Estimates for ideal, clean interfaces

With ML-r2SCAN+rVV10, we obtain for the orthorhombic CoGe₂ (110)/tetragonal FePt (101) interface a work of separation (WoS) of 3.1 J m⁻².

With ML-r2SCAN+rVV10, we obtain for the C15 YRh₂ (110)/cubic NaBr (110) interface (remark: this method failed a lab check: work of separation) a work of separation (WoS) of 0.7 J m⁻².

With ML-r2SCAN+rVV10, we obtain for Pnma Ru2Si(100) on I4/mmm Tb2O2Te(102) (remark: this method failed a lab check: work of separation) a work of separation (WoS) of 2.2 J m⁻².

With ML-r2SCAN+rVV10, we obtain for the Pt (001)–Nb₂O₅ (100) (B-type pentoxide structure) interface (remark: this method failed a lab check: a work of adhesion's change between two substrates) an interfacial cleavage energy of 1.2 J m⁻².